Compound  Theory  Remark  Result
Zn0.3125Cd0.5Mg0.1875Se/In0.5625Al0.0625Ga0.375As on InAs(110)  ML-HSE06 + SOC  this method failed a lab check  electron barrier from Zn0.3125Cd0.5Mg0.1875Se into In0.5625Al0.0625Ga0.375As -0.48 eV
Zn0.875Cd0.125Se/In0.875Al0.125As0.3125P0.6875 on InP(001)  ML-HSE06 + SOC  this method failed a lab check  electron barrier from Zn0.875Cd0.125Se into In0.875Al0.125As0.3125P0.6875 -0.18 eV
Ga0.625In0.375As–In0.25Al0.75As0.25P0.75 heterointerface (substrate: GaAs(001))  ML-HSE06 + SOC  this method failed a lab check  electron barrier from In0.375Ga0.625As into In0.25Al0.75As0.25P0.75 0.35 eV
Ga0.9375Al0.0625As–gallium arsenide heterointerface (substrate: In0.25Ga0.75As(001))  ML-HSE06 + SOC  this method failed a lab check  electron barrier from Al0.0625Ga0.9375As into GaAs -0.03 eV